A fitted model's guesses for possibly hypothetical materials (not first-principles results).

ML-r2SCAN run on Au6O23Rb4S8 in No. 15 finished: optical dielectric constant = 3.09